ML-DFT-HSE06 gives FeScO₃ (space group P1) an electronic permittivity of 4.82.
ML-DFT-HSE06 gives La₂CuSbS₅ (space group Cmc2₁) an electronic permittivity of 9.5.